# Approximate values from a learned model

orthorhombic MnAu8In2 in Immm, #71
functional: ML-r²SCAN
mean sound speed: 1.4 km/s

rhombohedral Zn3Rh2Se6 in R3, #146
functional: ML-r2SCAN+rVV10
mean phonon frequency: 166 cm-1

Ga0.9375In0.0625P–GaP0.6875As0.3125 heterointerface (substrate: AlP(110))
functional: ML-HSE06 with spin–orbit coupling
estimated first layer's gap: 2.2 eV

cubic Ca4La6O12Se in I-43m, #217
functional: ML-r²SCAN
largest longitudinal e: 0.5 C/m²